Calculated results with some random noise added

approximate HSE06 predicts that C substituting for Ga paired with substitutional C on the Ga sublattice in wurtzite GaN has an energy released by the reaction C_Ga(+1) + C_Ga(+1) + 3 e⁻ → C_Ga–C_Ga(-1) of 2.32 eV.

approximate HSE06 gives a nearest-neighbor pair of a H atom at an interstitial site and a H interstitial in wurtzite AlN (space group P63mc) a neutral-state association energy of 3.5 eV.

approximate HSE06 predicts that N substituting for O in θ-Al2O3 has a thermodynamic +3/+2 level above the valence band of 0.29 eV.

approximate HSE06 gives the Sr_Hf-Zr_Hf complex in monoclinic HfO2 (remark: the host may rearrange around Sr_Hf–Zr_Hf(+1); the host may rearrange around Sr_Hf(+1)) a complex binding energy, Sr_Hf(+1) + Zr_Hf(0) → Sr_Hf–Zr_Hf(+1) of -0.3 eV.

approximate r2SCAN gives Pt(i)(+2) in SiC (3C) a migration barrier (in all three dimensions) of 2.69 eV.

approximate HSE06 gives a vacancy left by a missing O atom and an interstitial H atom on neighbouring sites in baddeleyite (ZrO2) (remark: the atom fills the vacancy) a transition level for +3/+1 relative to the VBM of 2.32 eV.

approximate HSE06 predicts that N replacing an O atom in monoclinic Ga2O3 has a position of the 0/-1 level above the VBM of 3.27 eV.

approximate HSE06 predicts that the nearest-neighbour configuration of a vacant N site and substitutional C on the N site in beta-Si3N4 (space group P63/m) has a binding energy of the pair in charge state +2 of 0.8 eV.